* LiUSiO5 (C2/c): ML-r2SCAN+U formation energy -3.17 eV per atom
* NaCa6TiMn7O22 (P31m): ML-HSE06 predicted band gap 2.08 eV